ML-r²SCAN+U predicts that Ag<sub>2</sub>CuGeO<sub>4</sub> (C2/m) has a predicted band gap of 0.96 eV.
ML-r²SCAN+U predicts that K<sub>2</sub>MnFe<sub>2</sub>(PO<sub>4</sub>)<sub>3</sub> (C2/c) has a predicted band gap of 0.70 eV.